Estimates for ideal, clean interfaces

## Ba$_2$MgWO$_6$(110) on a Si(100) substrate
ML-estimated r2SCAN+rVV10 results
interface separation energy: 1.57 J/m^2

## P63/mmc Zr(10-11) on I4/mcm Nb5Ge3(110)
ML-estimated r2SCAN+rVV10 results
interface separation energy: 3.75 J/m^2